Estimates for ideal, clean interfaces

According to ML-predicted r2SCAN+rVV10, FePt (101) [P4/mmm] on BaTiF₆ (112̄0) [R3̄m] (remark: this method failed a lab check: work of separation) has a work of separation of 0.5 J/m².
According to ML-predicted r2SCAN+rVV10, P-3m1 Ti2O(01-11) on Fm-3m RbF(100) (remark: this method failed a lab check: work of separation) has a work of separation of 0.5 J/m².
According to ML-predicted r2SCAN+rVV10, ScRh₃ (110) [Pm3̄m] on GaP (110) [F4̄3m] (remark: this method failed a lab check: work of separation) has a work of separation of 3.4 J/m².
At the ML-predicted r2SCAN+rVV10 level, the Nb (110)/TiB (210) interface (remark: this method has passed no lab check, and failed one on pairs that react) shows a work of separation of 4.4 J/m².
At the ML-predicted r2SCAN+rVV10 level, Gd₂BiO₂ (001) [I4/mmm] on SrS (100) [Fm3̄m] (remark: this method failed a lab check: work of separation) shows a work of separation of 0.9 J/m².
According to ML-predicted r2SCAN+rVV10, Ta (110) [Im3̄m] on MgPdF₆ (112̄0) [R3̄] (remark: this method failed a lab check: work of separation) has a work of separation of 5.5 J/m².
According to ML-predicted r2SCAN+rVV10, NaTmS₂ (0001) [R3̄m] on TlInS₂ (0001) [P6₃/mmc] has a work of separation of 0.9 J/m².
At the ML-predicted r2SCAN+rVV10 level, P-4m2 AlInAs2(112) [zincblende (110)] on Pbam Bi2Al4O9(100) shows a work of separation of 0.8 J/m².